Approximate values from a learned model:

* Ge₂SiS₆ in Ccce: ML-r²SCAN+SOC coefficient α of the linear-in-k spin splitting in the conduction band 0.0000 eV Å
* Li2Cd3Br8 in R3: ML-r²SCAN+SOC coefficient α of the linear-in-k spin splitting in the conduction band 0.0669 eV Å
* RePr₃O₈ in P2₁/c: ML-r²SCAN+SOC coefficient α of the linear-in-k spin splitting in the conduction band 0.0000 eV Å
* C₁₀H₁₀As₄OSe in P-1: ML-r²SCAN+SOC coefficient α of the linear-in-k spin splitting in the conduction band 0.0000 eV Å
* C12H11ClO4Se in P-1: ML-r²SCAN+SOC coefficient α of the linear-in-k spin splitting in the conduction band 0.0000 eV Å
* NdLiRbBr₅ in C2/c: ML-r²SCAN+SOC coefficient α of the linear-in-k spin splitting in the conduction band 0.0000 eV Å
* BiZr₂Ce₂Se₂N₅ in C2/m: ML-r²SCAN+SOC coefficient α of the linear-in-k spin splitting in the conduction band 0.0000 eV Å
* NO₂Cl (nitryl chloride) in Aea2: ML-r²SCAN+SOC coefficient α of the linear-in-k spin splitting in the conduction band 0.0656 eV Å
* Ba2TaN3 in Cmcm: ML-r²SCAN+SOC coefficient α of the linear-in-k spin splitting in the conduction band 0.0000 eV Å
* C₁₄H₁₃Cl₂SrO₂As in P-1: ML-r²SCAN+SOC coefficient α of the linear-in-k spin splitting in the conduction band 0.0000 eV Å
* SrClBr in C2/m: ML-r²SCAN+SOC coefficient α of the linear-in-k spin splitting in the conduction band 0.0000 eV Å
* SnTe₂O₆ in P2₁/c: ML-r²SCAN+SOC coefficient α of the linear-in-k spin splitting in the conduction band 0.0000 eV Å
* CsCdInBr3Cl4 in P21: ML-r²SCAN+SOC coefficient α of the linear-in-k spin splitting in the conduction band 0.0908 eV Å
* MoNbTe₃I in Pmmn: ML-r²SCAN+SOC coefficient α of the linear-in-k spin splitting in the conduction band 0.0000 eV Å
* GaSc₆La₉P₆N₂₂ in R3m: ML-r²SCAN+SOC coefficient α of the linear-in-k spin splitting in the conduction band 0.0605 eV Å
* PdLi₂I₆ in P-31m: ML-r²SCAN+SOC coefficient α of the linear-in-k spin splitting in the conduction band 0.0000 eV Å